CuFe3O6 (space group R3)
functional: ML-r²SCAN
max. phonon frequency: 631 cm-1

BaAg2SiSeS3 (space group Cm)
functional: ML-r²SCAN
max. phonon frequency: 535 cm-1